Compound	Symmetry	System	Functional	Remark	Result
magnesium cadmium antimonide MgCdSb2	P2_12_12_1, #19	Sn_Sb center	ML-DD-RSH-CAM	further charges may be stable	(0/1-) thermodynamic transition level above the valence band edge 0.10 eV
Mg4GaY	R3c	-	ML-r2SCAN	-	Drude plasma energy ħΩ_p 3.79 eV
aluminum strontium barium hafnium oxide glass (Al0.44Sr0.21Ba0.17Hf0.18O1.4)	-	-	ML-r2SCAN	a learned potential made the glass	static dielectric constant 12.0
hexagonal WN(0001)/tetragonal AcOBr(001) stack	-	-	ML-r2SCAN+rVV10 with HSE06 band edges	this method failed a lab check	Schottky barrier height for electrons 1.74 eV
Ag host with In solute at T = 550 K	-	-	ML-r2SCAN	-	grain-boundary segregation free energy ΔG_seg -0.13 eV
chromium germanide Cr2Ge3	P-4c2, #116	-	ML-HSE06 with spin-orbit coupling where it matters, over all directions	-	electron effective mass m* 0.92 mₑ
LaGaO3(010) covered by W(110)	-	-	ML-r2SCAN+rVV10	this method failed a lab check	work of separation 2.95 J/m^2
Y6As3Se2O	C2/m	-	ML-r2SCAN	-	Drude plasma energy ħΩ_p 3.50 eV
GeO2	I4_1/amd, #141	(112)-oriented surface	ML-r2SCAN	-	specific surface energy 1.11 J/m^2
MgCu2	P6/mmm	(10-12) surface	ML-r2SCAN	-	specific surface energy 1.32 J/m^2
Ba2PdHf	R3m	-	ML-r2SCAN+rVV10	-	predicted energy gap 0.00 eV
monolayer arsenene on Cd(0001)	-	-	ML-r2SCAN+rVV10	-	work of adhesion W_adh for rigid separation 0.44 J/m^2